Surrogate-model predictions

crystal, symmetry, system, functional, result
C, Fd-3m, interstitial H next to interstitial K, ML-predicted hybrid DFT (HSE06), "pair binding energy ((Hᵢ-Kᵢ) (q = +1) formed from Hᵢ (q = 0) + Kᵢ (q = +1), > 0 is attractive) 0.44 eV"
zircon-type HfSiO₄, -, indium–hafnium complex (In(Hf)–Hfᵢ), ML-estimated hybrid DFT (HSE06), "pair binding energy (Fermi level in the middle of the gap, > 0 is attractive) 2.28 eV"